Every entry in this file is a machine-learned estimate of what the listed functional would return, not a calculated or measured result. Some random noise has been added.

In the case of the nearest-neighbour pair of an extra Na atom between lattice sites and interstitial W in bixbyite Sc2O3, the neutral binding energy (referenced to the two isolated neutral defects, positive if pairing is favoured) from surrogate HSE06 is -0.3 eV.
For an extra Ru atom between lattice sites directly beside one Sc atom in place of a host Hf atom in monoclinic HfO2, we find the surrogate HSE06 pairing energy (isolated neutral defects minus neutral pair, positive if bound) to be about 5.14 eV.
Here the binding energy for a complex of Mn at an interstitial site and C at a site normally held by O at nearest-neighbour separation in α-Al2O3 (remark: all defects neutral) is given by surrogate HSE06 as about 6.3 eV.
This section concerns an empty Cu lattice site and N at an interstitial site side by side in cuprite Cu2O, whose complex binding energy (sum of the two neutral formation energies minus that of the neutral pair) in surrogate HSE06 is 1.13 eV.
Surrogate HSE06 pair stabilization energy (energy saved by combining two neutral defects into a neutral complex) for the nearest-neighbour pair of an extra Zr atom between lattice sites and the Ag_Ge substitutional defect in rutile GeO2: 5.8 eV.
Based on surrogate HSE06, the pair dissociation energy (energy needed to split the neutral pair into isolated neutral defects) for bixbyite Y2O3 containing a single Zn interstitial and a single Cu interstitial as nearest neighbours is estimated at 1.3 eV.
The surrogate HSE06 result for the pairwise binding energy of a pair of adjacent defects in Ga2O3 (C2/m) comprising one W atom in an interstitial position and substitutional As on the O site (remark: all defects neutral) is 3.1 eV.
